Compound; Symmetry; Method; Hole effective mass [m_0]
Cu(SeO4)2; P1, No. 1; ML-r²SCAN+U; 12